Estimates, from a fitted model

For each compound: ML-estimated unit-cell parameter a [nm]; ML-estimated bulk modulus [GPa]; ML-estimated coefficient of thermal conductivity [W m⁻¹ K⁻¹]
rhombohedral K$_{2}$HfH$_{6}$O$_{6}$ (R-3, #148) is 0.68 35.5 1.47
tetragonal Bi$_{5}$CuNa$_{2}$O$_{11}$ (P4/mbm, #127) is 0.94 65 1.52
TmSb0.99Bi0.01 (Fm-3m) is 0.622 64 17.0
La4IrMn (F-43m) is 1.29 45.7 0.81
rhombohedral GdHBr (R-3m, #166) is 0.393 35.3 2.05
cubic Mg$_{23}$Ce$_{6}$Te (Fm-3m, #225) is 1.36 41.0 3.73
hexagonal YNi$_{2.11}$Ga$_{2.89}$ (P6/mmm, #191) is 0.575 117 24.8
YBrO (P4/nmm) is 0.386 44.3 3.87
IrSnTe (P4/nmm) is 0.63 123 6.8
rhombohedral CsS$_{2}$Sc (R-3m, #166) is 0.388 51 1.86
tetragonal Mn$_{0.1}$Co$_{0.9}$Sb$_{2}$O$_{4}$ (P4$_{2}$/mbc, #135) is 0.89 51 2.50
hexagonal Ni$_{1.94}$Zn$_{0.06}$Mo$_{3}$O$_{8}$ (P6$_{3}$mc, #186) is 0.561 165 5.4
hexagonal AlNiTm$_{0.1}$Zr$_{0.9}$ (P-62m, #189) is 0.75 134 12.2
Cr0.11Mn0.89S (Fm-3m) is 0.67 67 2.24
V0.52Mo0.48O2 (P42/mnm) is 0.471 216 6.7
Gd4OCl6 (P63mc) is 0.92 45.0 1.00
S5Au6 (P63/mcm) is 0.66 33.5 2.24
cubic ZrP$_{5}$ (F-43m, #216) is 0.96 77 5.1
hexagonal PbCuTi (P6$_{3}$mc, #186) is 0.460 88 2.82
cubic Co$_{2}$InZr (Fm-3m, #225) is 0.628 148 27.2
trigonal Ge$_{2}$W$_{4}$P$_{6}$O$_{25}$ (P-3, #147) is 0.88 65 4.13
BaPdF6 (R-3) is 0.76 44.8 1.40
hexagonal LaC$_{0.1}$B$_{1.9}$Ru$_{3}$ (P6/mmm, #191) is 0.576 210 16.0
cubic Pb$_{3}$Sr$_{2}$K$_{2}$F$_{12}$ (P2$_{1}$3, #198) is 0.72 37.5 0.83